Estimates, from a fitted model

For each compound: ML-estimated fundamental band gap [eV]; ML-estimated bulk modulus B [GPa]
CoSb4AsHO13 | 2.79, 81
In0.96Tb0.04Hg7O6Cl5 | 2.50, 61
KSrB5P2O14 | 7.40, 61
RbTa3(IrO6)2 | 1.63, 141
Y3SiAgS7 | 2.68, 72
GdGaSbBrO4 | 2.94, 68
TeS3 | 1.99, 14.3
RbGaSe2 | 2.71, 23.8